| Compound | Space group | Case | Functional | Remark | Result |
|---|---|---|---|---|---|
| TiAl (101) on an Y2SiO5 (001) substrate | - | - | ML-r2SCAN+rVV10 with HSE06 band edges | - | electron Schottky barrier 2.40 eV |
| YPt3Al2 | P63/mmc | (0001) surface | ML-RPBE | - | RPBE E_ad(COOH) -1.47 eV |
| Cd3GaAlTe4 | I-4m2 | - | ML-hybrid DFT (HSE06) | - | predicted band gap 0.73 eV |
| interface of SrTi0.25Ge0.75O3 with SrSnO3, coherently strained to (001)-oriented SrTiO3 | - | - | an ML model of a dielectric-dependent hybrid+SOC | this method failed a lab check | conduction band offset E_c(SrSnO3) − E_c(SrTi0.25Ge0.75O3) -0.26 eV |
| CaAg4Si2 | Cmmm | - | ML-DFT (r2SCAN) | - | ΔH_f -0.20 eV atom⁻¹ |
| Ni2Si on GaN(10-10) | - | - | ML-DFT (r2SCAN) | - | interface energy per unit area 1.81 J/m^2 |
| Zr dissolved in Mo at 700 K | - | - | ML-DFT (r2SCAN) | - | intergranular segregation free energy -0.61 eV |
| Ca9Mg2Al3N10 | P-43m | - | ML-DFT (r2SCAN) | - | G 56 GPa |
| Zr (0001) on a ZrO2-terminated BaZrO3 (001) substrate | - | - | ML-r2SCAN+rVV10 with HSE06 band edges | - | electron Schottky barrier 0.63 eV |
| NbSi2 (0001) grown on NiF2 (100) | - | - | ML-r2SCAN+rVV10 | this method failed a lab check | work of separation 1.31 J/m^2 |
| non-crystalline O91H9 (2.165 g/cm3) | - | - | ML-r2SCAN+rVV10 | a learned potential made the glass | energy of formation -0.58 eV atom⁻¹ |
| bcc V | - | Ga at infinite dilution | ML-DFT (r2SCAN) | - | solution energy relative to the elemental solute -0.95 eV |
| (Sn,Ba)O_x-inserted amorphous SiO2/HfO2 (inserted cations: 75% Sn, 25% Ba) | - | - | ML-DFT (r2SCAN) | a learned potential made the glass; this method failed a lab check; the HfO2 is largely crystalline | threshold-voltage change (ΔV_TH) -0.442 V |
| La (111) on an α-cristobalite-structured SiO2 (001) substrate | - | - | ML-r2SCAN+rVV10 | this method failed a lab check | work of separation 2.72 J/m^2 |
| PrIr4B4 | P42/n | - | ML-DFT (r2SCAN) | - | ΔH_f -0.62 eV atom⁻¹ |
| 4H-SiC (000-1)–TiRh3 interface | - | - | ML-DFT (r2SCAN) | - | interface energy per unit area 0.76 J/m^2 |
| YCuMgS3 | P21/m | 300 K | ML-DFT (r2SCAN) | - | κ_L (isotopically pure) 2.32 W/m·K |
| GaAl7O12 | R-3 | interstitial H | an ML model of the study of a defect (r2SCAN, against HSE06's band edges) | further charges may be stable | defect formation energy (DFE) with E_F at the center of the band gap, under defect-favoring growth conditions 2.02 eV |
| WAu5 | Cmmm | - | ML-DFT (r2SCAN) | - | G 32.8 GPa |
| RhAs on diamond(001) | - | - | ML-r2SCAN with HSE06 band edges | this method failed a lab check | electron Schottky barrier 4.43 eV |
| Mg2MnGeSb5Rh4 | P1 | - | ML-DFT (r2SCAN) | - | Drude plasma energy ħΩ_p 2.37 eV |
| CoNbO4 | Pmmn | - | ML-r2SCAN+U, with HSE06's ε∞ | - | ε(0) 23.8 |
| Rb2Sr2GeTi2O8F2 | Fmm2 | - | ML-r2SCAN+rVV10 | - | G 44.0 GPa |
| Ta3Ga | P42/n | - | ML-r2SCAN+rVV10 | - | G 74 GPa |